Machine-learning estimates, not calculations

According to surrogate r²SCAN+rVV10, orthorhombic LaAsTe (001) covered by orthorhombic Na₂PtO₂ (001) has an interfacial work of separation of 0.54 J/m².